ML-r2SCAN+rVV10 gives a-SiC0.34N0.66 (2.584 g/cm3) (remark: a learned potential made the glass) a mean bond length of 1.866 Å.
ML-r2SCAN+rVV10 gives TaGa amorphous alloy (atomic ratio Ta:Ga = 69:31) (remark: a learned potential made the glass) a mean bond length of 2.890 Å.
ML-r2SCAN gives amorphous Fe71P15W6Co8 (remark: a learned potential made the glass) a mean bond length of 2.582 Å.
ML-r2SCAN+rVV10 predicts that a-Hf–Nb–B–O (23.9 at.% Hf, 5 at.% Nb, 4.3 at.% B and 66.8 at.% O) (remark: a learned potential made the glass) has a mean bond length of 2.041 Å.
ML-r2SCAN+rVV10 predicts that amorphous Si74Al15B11 oxynitride with 29% N (remark: a learned potential made the glass) has a mean bond length of 1.660 Å.
ML-r2SCAN+rVV10 gives a-PbNbSe (atomic ratio Pb:Nb:Se = 45:27:28) (remark: a learned potential made the glass) a mean bond length of 2.833 Å.
ML-r2SCAN+rVV10 predicts that amorphous Si53Li33Al14 oxide (remark: a learned potential made the glass) has a mean bond length of 1.762 Å.
ML-r2SCAN gives amorphous Mo44W37K19 (remark: a learned potential made the glass) a mean bond length of 3.070 Å.
ML-r2SCAN+rVV10 predicts that a-Zn–In–Sn–O (23.6 at.% Zn, 10.3 at.% In, 9 at.% Sn and 57.1 at.% O) (remark: a learned potential made the glass) has a mean bond length of 2.057 Å.
ML-r2SCAN+rVV10 predicts that a-Hf–Nb–Pb–O (28.4 at.% Hf, 2.7 at.% Nb, 2.7 at.% Pb and 66.2 at.% O) (remark: a learned potential made the glass) has a mean bond length of 2.127 Å.
ML-r2SCAN+rVV10 gives a-Hf–Sr–O–N (31.3 at.% Hf, 11.6 at.% Sr, 22.8 at.% O and 34.3 at.% N) (remark: a learned potential made the glass) a mean bond length of 2.271 Å.
ML-r2SCAN+rVV10 gives a-B–Ca–Zn–P–O (16.2 at.% B, 12.9 at.% Ca, 6.7 at.% Zn, 5.8 at.% P and 58.4 at.% O) (remark: a learned potential made the glass) a mean bond length of 1.952 Å.
ML-r2SCAN predicts that CoBC amorphous alloy (atomic ratio Co:B:C = 62:32:6) (remark: a learned potential made the glass) has a mean bond length of 2.298 Å.
ML-r2SCAN gives amorphous C49Co27Hf24 (remark: a learned potential made the glass) a mean bond length of 2.398 Å.
ML-r2SCAN predicts that FeNiZrB amorphous alloy (atomic ratio Fe:Ni:Zr:B = 44:29:11:16) (remark: a learned potential made the glass) has a mean bond length of 2.537 Å.
ML-r2SCAN+rVV10 gives a-MoSe (atomic ratio Mo:Se = 16:84) (remark: a learned potential made the glass) a mean bond length of 2.393 Å.
ML-r2SCAN+rVV10 gives amorphous Sb50Al50 (remark: a learned potential made the glass) a mean bond length of 2.648 Å.
ML-r2SCAN+rVV10 predicts that a-GeSeS (atomic ratio Ge:Se:S = 26:49:25) (remark: a learned potential made the glass) has a mean bond length of 2.319 Å.
ML-r2SCAN+rVV10 predicts that a-Al–Lu–Si–O (28 at.% Al, 8.3 at.% Lu, 3.1 at.% Si and 60.6 at.% O) (remark: a learned potential made the glass) has a mean bond length of 1.916 Å.
ML-r2SCAN+rVV10 predicts that a-Al–La–O (20.4 at.% Al, 19.6 at.% La and 60 at.% O) (remark: a learned potential made the glass) has a mean bond length of 2.217 Å.
ML-r2SCAN+rVV10 gives a-Ba–Hf–Zn–O (25.6 at.% Ba, 14.5 at.% Hf, 2.6 at.% Zn and 57.3 at.% O) (remark: a learned potential made the glass) a mean bond length of 2.493 Å.
ML-r2SCAN+rVV10 predicts that a-Sn–Mg–Si–La–O (20.9 at.% Sn, 7.2 at.% Mg, 6.5 at.% Si, 1.4 at.% La and 64 at.% O) (remark: a learned potential made the glass) has a mean bond length of 2.028 Å.
ML-r2SCAN+rVV10 gives a-ZrTeSe (atomic ratio Zr:Te:Se = 26:57:17) (remark: a learned potential made the glass) a mean bond length of 2.680 Å.
ML-r2SCAN+rVV10 gives a-Sn–Si–Zn–O (15.1 at.% Sn, 13.3 at.% Si, 7.5 at.% Zn and 64.2 at.% O) (remark: a learned potential made the glass) a mean bond length of 1.909 Å.